Values estimated by a neural network.

When K11LiV4O16 (space group I-42m, #121) is calculated with ML-r2SCAN+U, the mh* is 17 m_0.
When perovskite HfBaS3 (for T = 300 K) is calculated with ML-r2SCAN+rVV10, the lattice thermal conductivity κ_pure of isotopically pure material is 1.8 W/mK.
We ran ML-r2SCAN+rVV10 on amorphous La91Zr9 oxynitride with 47% N (remark: a learned potential made the glass) and found that its energy of formation is -2.5 eV/atom.
When a P-on-vanadium substitution in LaV3O9 (space group P2_1/m, #11) is calculated with ML-r2SCAN with HSE06 band edges (remark: further charges may be stable), the (+/0) donor level above the valence band is 1.1 eV.
When Fe5Ir3 (space group Cmmm, #65) is calculated with ML-PBEsol, the intrinsic resistivity at 300 K is 13 μΩ cm.
When the (103) surface plane of CsPaUO6 (space group Imma, #74) (from the bulk band edges) is calculated with ML-r²SCAN, the ionization potential is 5.9 eV.
When a Zr3Ga gate on ZrO2 is calculated with ML-r²SCAN (remark: a learned potential made the glass), the unrelaxed Wad is 3.8 J/m².
We ran ML-r2SCAN+rVV10 on the (100) surface plane of HgAs2S4 (space group P2_1/c, #14) and found that its ionization potential is 5.9 eV.
When Ti(0001) on HfGeO4(112) (scheelite structure) is calculated with ML-r2SCAN+rVV10 with HSE06 band edges, the φBn is 1.9 eV.
When a H vacancy defect in laurionite-type barium chloride hydroxide is calculated with ML-DD-RSH-CAM (remark: further charges may be stable), the (0/-) acceptor level above the valence band is 3.6 eV.
We ran ML-r2SCAN+rVV10 on Pa-3 PdSb2(100) on I4/mmm La2O2Te(103) (remark: this method failed a lab check) and found that its W_sep is 0.6 J/m².
We ran ML-r2SCAN+rVV10 with HSE06 band edges on R-3m KYS2(0001) on I4/mmm Ca4Sb2O(001) and found that its valence band discontinuity ΔEv (positive if higher in KYS2) is 0.2 eV.
When NaNb8Sn (space group P4/nmm, #129) is calculated with ML-r2SCAN+rVV10, the bulk elastic modulus is 82 GPa.
We ran ML-r2SCAN+rVV10 on Ra2AsBr (space group R-3m, #166) and found that its electron effective mass is 0.4 m_0.
When amorphous Ge46Si33Te21 is calculated with ML-r2SCAN with HSE06's shift (remark: a learned potential made the glass; this method failed a lab check), the estimated Tauc gap energy ET is 0.6 eV.
We ran ML-r2SCAN+rVV10 on TcMn3Po4 (space group Pban, #50) and found that its estimated electronic band gap is 0.4 eV.
We ran ML-r²SCAN on Y3Gd5O12 (space group I212121) and found that its estimated electronic band gap is 4.1 eV.
When amorphous As0.12Sb0.35Se0.53 is calculated with ML-r2SCAN with HSE06's shift (remark: a learned potential made the glass; this method failed a lab check), the estimated Tauc gap energy ET is 1.2 eV.
When the Ge_Si + Si_Ge antisite pair in Al2Si3Hg4Ge3P12 (space group P3, #143) (charge: 0) is calculated with ML-r²SCAN, the formation energy of a pair of neighbouring anti-site defects is -0.1 eV.
We ran ML-r²SCAN on Sn8Te4AuSe2 (space group R3m, #160) and found that its intrinsic resistivity at 300 K is 93 μΩ cm.
We ran ML-HSE06 on MgGa2P2S (space group P63mc) and found that its estimated electronic band gap is 2.7 eV.
When a crystalline Pt3Tc gate on Al2O3, interfacial oxygen 7 nm⁻² is calculated with ML-r²SCAN (remark: a learned potential made the glass; this method failed a lab check), the effective metal work function is 6.5 eV.
We ran ML-r²SCAN on the (0001) surface of Ti2Bi2N (space group P-3m1) and found that its work function φ is 4.1 eV.
We ran ML-r2SCAN, averaged at 300 K, over all directions on CsBS2 (space group I-42d, #122) and found that its average effective mass of holes is 1.3 m_0.
When amorphous Hf0.64La0.21Sc0.15O1.82 is calculated with ML-r²SCAN (remark: a learned potential made the glass), the static dielectric constant ε0 is 21.
When amorphous Ge40Sb25Se35 is calculated with ML-r²SCAN (remark: a learned potential made the glass), the static dielectric constant ε0 is 26.
When a dilute solid solution of manganese in α-elemental tantalum is calculated with ML-r²SCAN, the heat of solution with respect to the pure elemental solute is 0.3 eV.
When amorphous Si0.65Zr0.26Al0.06Sr0.03O1.94 is calculated with ML-r2SCAN+rVV10 (remark: a learned potential made the glass), the density is 3.1 g/cm³.
When an InP channel with a ScLuO3 dielectric is calculated with ML-r2SCAN with hybrid band edges (remark: a learned potential made the glass; this method failed a lab check), the conduction band offset (ScLuO3 relative to InP) is 2.6 eV.
When amorphous Si0.67Ba0.26Na0.07O1.635 is calculated with ML-r2SCAN+rVV10 (remark: a learned potential made the glass), the density is 3.4 g/cm³.
We ran ML-r²SCAN on Ca3ZrTi2O9 (space group P-3m1, #164) and found that its enthalpy of formation is -3.4 eV/atom.
When MgCdZnAs2 (space group P3m1, #156) is calculated with ML-r²SCAN, the high-frequency dielectric constant ε∞ (r2SCAN) is 14.